# A fitted model's guesses for real and hypothetical materials (not simulated directly)

formula & theory & remark & energy of formation [eV per atom] \\
\hline
amorphous C94H6 at 2.949 g/cm³ & ML-r2SCAN+rVV10 & a learned potential made the glass & 0.57 \\
non-crystalline Ti$_{0.64}$Ba$_{0.36}$O$_{x}$ & ML-r2SCAN+rVV10 & a learned potential made the glass & -3.38 \\
non-crystalline Si$_{0.48}$Sn$_{0.42}$Al$_{0.1}$O$_{x}$ & ML-r2SCAN+rVV10 & a learned potential made the glass & -2.40 \\
non-crystalline Hf$_{0.75}$Al$_{0.21}$Zr$_{0.04}$O$_{x}$ & ML-r2SCAN+rVV10 & a learned potential made the glass & -3.64 \\